These calculated values have been blurred a little, so none is exact

When Co in interstitial configuration, q = 0 in HfZrO4 (ordered ferroelectric, unpaired electrons: 1) is calculated with approximate r2SCAN, the energy barrier for diffusion (excluding formation) (along [1 0 0]) is 1.91 eV.